# Values estimated by a neural network (not simulated directly)

tetragonal SrWO4(101) grown on cubic KMgF3(100) by ML-r2SCAN+rVV10 (remark: this method failed a lab check) -> work of separation per unit area 0.79 J m-2
Rb2Cu2CrS4 in P42/mcm, Cu and Rb on each other's sites, charge: 0 by ML-DFT (r2SCAN) -> total energy change on exchanging the positions of two nearby atoms 2.67 eV
ThO2(110) covered by Pt3Sn(111) by ML-r2SCAN+rVV10 (remark: this method failed a lab check) -> interface separation energy 1.13 J m-2
Ho10Nb6Tl2Te17 in C2/m, No. 12 by ML-r2SCAN+rVV10 -> Drude plasma energy ħΩ_p 1.33 eV
β-Al1.5In0.25Ga0.25O3/β-AlGaO3 on a (001) β-AlGaO3 substrate by an ML model of a dielectric-dependent hybrid with spin–orbit coupling (remark: this method failed a lab check) -> VBM of β-Al1.5In0.25Ga0.25O3 relative to β-AlGaO3 -0.12 eV
Ge3P4H32C26N2 in Pnna, Ge on P's site by ML-hybrid DFT (HSE06) (remark: further charges may be stable) -> (1+/0) donor level above the valence band 0.56 eV
K2NaMnO4 in Fddd, No. 70, temp. 300 K by ML-r2SCAN+U -> monoisotopic lattice thermal conductivity 1.01 W/m-K
Al3Sc(111) on LiTaO3(10−10) (lithium niobate structure) by ML-r2SCAN+rVV10 (remark: this method failed a lab check) -> interface separation energy 1.21 J m-2
Na2GeUSe4 in P2/m, No. 10 by ML-r2SCAN+rVV10 -> electron effective mass m* 6.7 m_0
LaCu2Al9 in I41/amd by ML-DFT (r2SCAN) -> bulk modulus 92 GPa
La5CuS8 in I-4, neutral S vacancy, S-rich by ML-DFT (r2SCAN) -> formation energy 3.83 eV
amorphous Al0.56Si0.25Li0.19Ox by ML-r2SCAN+rVV10 (remark: a learned potential made the glass) -> Young's modulus (Y) 106 GPa